Estimated by a model fitted to DFT

Crystal	Functional	Remark	Work of separation W_sep [J m-2]
hexagonal ScB₂(0001) deposited on cubic CdTe(100)	ML-r2SCAN+rVV10	this method failed a lab check: work of separation	2
hexagonal Cr₂AlC(101̄0) deposited on cubic BaNbO₃(110)	ML-r2SCAN+rVV10	-	1.5
rhombohedral Al₂O₃(0001) deposited on cubic Na₂S(111)	ML-r2SCAN+rVV10	-	2.1
rhombohedral MoB₂(011̄2) deposited on orthorhombic YSi(010)	ML-r2SCAN+rVV10	-	2.5
cubic ScAs(100) deposited on tetragonal TiAl(001)	ML-r2SCAN+rVV10	-	3.7
bcc Cr(100) deposited on rutile-type CoF₂(110)	ML-r2SCAN+rVV10	this method failed a lab check: work of separation	1.3
fcc Cu(100) deposited on β-BaCu₄S₃(010)	ML-r2SCAN+rVV10	this method failed a lab check: work of separation	1.3
hexagonal Ru(0001) deposited on orthorhombic BaCO₃(100)	ML-r2SCAN+rVV10	this method failed a lab check: work of separation	0.9
hexagonal Zr(101̄1) deposited on cubic TaC(100)	ML-r2SCAN+rVV10	-	3.8
Pm-3m ZrRh3(100) on Pm-3m TbZn(100)	ML-r2SCAN+rVV10	-	4.5
P-6m2 MoP(0001) on P-6m2 TaN(10-11)	ML-r2SCAN+rVV10	-	5.2
orthorhombic PtSi(100) deposited on tetragonal ZrSiS(001)	ML-r2SCAN+rVV10	-	0.8